{"formula": "orthorhombic Sr2VN3", "sg": "Cmc2_1, no. 36", "xc": "ML-HSE06 with spin-orbit coupling where it matters, over all directions", "conduction-band effective mass [mₑ]": 1.0}
{"formula": "orthorhombic Ag2HgGeS4", "sg": "Pmn2_1, no. 31", "xc": "ML-r2SCAN+rVV10", "conduction-band effective mass [mₑ]": 0.14}
{"formula": "monoclinic Al4(As2O6)3", "sg": "Cm, no. 8", "xc": "ML-r2SCAN+rVV10", "conduction-band effective mass [mₑ]": 1.5}
{"formula": "triclinic Te15H18P2O3", "sg": "P-1, no. 2", "xc": "ML-r2SCAN+rVV10", "conduction-band effective mass [mₑ]": 0.7}